# Estimates from a network trained on simulations for real and hypothetical materials (not calculations)

ML-r²SCAN run on amorphous W35Ir56Pt9 (remark: a learned potential made the glass) finished: density ρ = 16.00 g/cc